Y3Pt2Ge3 (P1) was studied in ML-DFT (r2SCAN), where its intraband plasma frequency equals 2.36 eV.
Sn4SbP2 (R-3m) was studied in ML-r2SCAN+rVV10, where its intraband plasma frequency equals 4.61 eV.